Estimates, from a fitted model

For each compound: ML-estimated band-gap energy [eV]; ML-estimated formation enthalpy [eV/atom]; ML-estimated average volume per atom [Å³]
Sn₀.₁₇ZnCu₂S₄Ge₀.₈₃ 2.00 -0.58 18.97
KTbSiSe₄ (P2₁) 2.66 -1.4 27.9
B₁.₄₃Sc₀.₅₇Te₂S 1.17 -0.57 22.9
Ba₂ScPO₆ (Fm-3m) 4.98 -3.3 12.60
Cu₀.₁Ag₁.₉EuGeSe₄ 1.76 -0.80 25.1
Ca2NI 2.86 -1.4 22.8
Ga₁.₉₅Cu₀.₀₅Se₂.₅ 1.95 -0.8 24.6
Mn₆NbRe₃Sb₁₀O₂₂ 1.68 -1.6 16.10
BiOBr₀.₂₄I₀.₇₆ 1.74 -1.0 23.6
RbSmSnS₄ 2.54 -1.5 28.2
La3CuGeSe6.8S0.2 1.95 -1.6 25.2
Ce₀.₈₉Eu₀.₁₁O₁.₉₂₅ 3.06 -3.8 13.50
TlCdPSe4 2.06 -0.40 27.5
KBaF₃ 10.03 -3.7 20.4
Al₄CdSb₄Te 1.70 -0.30 29.6
RbY₂Ag₃Te₅ 1.29 -1.0 30.4
Sc₃Tl₅In₂S₁₀ 1.68 -1.2 23.6
In₀.₁₅Sn₀.₈₅Ge₃Te₄ 0.56 -0.23 28.7
NaHg₀.₇₅Be₀.₂₅As (P6₃/mmc) 0.35 -0.33 22.7
Sn₂Se₃ 0.78 -0.44 26.1
Ti4CdCu2.2Co0.8O12 (Im-3) 1.68 -2.4 10.06
Li₂Sn₀.₆₄Ge₀.₃₆Se₃ 1.91 -0.9 24.4
CsSnI₂F 1.99 -1.6 37.4
Sb₅BrO₇ 2.87 -1.4 18.31